# Surrogate-model predictions for materials that may not exist (not first-principles results)

Ag₄₀SnSi₇O₃₂ (Cm) by ML-r2SCANh => predicted band gap with spin-orbit coupling 1.3 eV
In₂Nb₆MgCl₁₈ (R-3) by ML-r2SCAN+U => Debye temperature of the mean phonon frequency 359 K
Sr₂Ni₄SnGe₃ (P-4m2) by ML-r²SCAN => lowest plasmon 14 eV
film of Cr(110) on SnO₂(110) (rutile type) by ML-r2SCAN+rVV10 (remark: this method failed a lab check) => work of adhesion (at most twice the metal's surface energy) 2.8 J/m²
glassy (ZnO)₀.₄₈₇(GeO₂)₀.₄₅₅(Bi₂O₃)₀.₀₅₈ by ML-r2SCAN with HSE06's shift (remark: a learned potential made the glass; this method failed a lab check) => refractive index at 633 nm 1.93
β-NH₄CH₂O₂N by ML-r2SCAN+rVV10 shifted to the HSE06 gap => predicted onset above band gap 0.61 eV
GaInMoO₆ (P-31c) by ML-r2SCAN shifted to the HSE06 gap => refractive index at 589 nm (across c) 2.5
Zr2Cu4Ga3Al (P-4m2) by ML-r²SCAN => wavelength (dip in reflectance) 490 nm
potassium hexafluoroaurate (R-3) by ML-r²SCAN => elastic constant (C13) 12 GPa
Sc₁₀Pd₃As₃ (P-62m) by ML-r²SCAN => resistivity times mean free path along best axis 21 ×10⁻¹⁶ Ω m²
Li₂BeSnS₄ (I-4) by ML-r²SCAN => mean sound speed 3.3 km/s
CaMg₂F₆ (P-31m) by ML-r2SCAN+U => net moment 0.00 μB/atom
Ti₆CoP₂ (P-62m) by ML-r²SCAN => plasmonic quality −ε1/ε2 at 633 nm 0.1
Fr₂AgGaBr₆ (Fm-3m) by ML-r2SCAN+rVV10 => volume 31 Å³/atom
Ir₃PtGa (C2/c) by ML-r²SCAN => highest plasma frequency 3.7 eV
SrCa₂Rh (Cmcm) by ML-r²SCAN => highest plasma frequency 3.3 eV